ML-r²SCAN and HSE06 predicts that Ca3FeN3 (Cmcm) has an ε_ionic of 10.
ML-r2SCAN meta-GGA predicts that KNaCa2Si4O10F2 (C2/m) has an ε_ionic of 4.1.
ML-r²SCAN+U and HSE06 predicts that nickel fluosilicate (R-3) has an ε_ionic of 2.4.
ML-r2SCAN meta-GGA gives CuInW2Cl8 (C2/c) an ε_ionic of 4.0.